Estimates, from a fitted model

# ML-estimated photoelectric threshold [eV]; ML-estimated thermal conductivity [W/m·K]; ML-estimated Debye temperature [K]; ML-estimated enthalpy of formation from the elements [eV/atom]
K1 Se2 Tb1 [#166], 5.4 2.73 240 -2.0
tellurium(IV) bromide, 7.1 0.54 110 -0.39
MnSbBi2Pd4O11, 5.5 2.66 330 -1.2
Cu2 F8 In2 Mn1, 6.1 1.48 280 -2.3
SiH6NCBr3, 6.7 1.11 180 -0.55
Al3 Na2 Se6, 6.1 1.38 190 -1.2
Br3 H6 O1 Ru1 Sn1, 6.0 0.98 160 -0.58
Pb2 Se3 [#62], 5.1 0.67 150 -0.35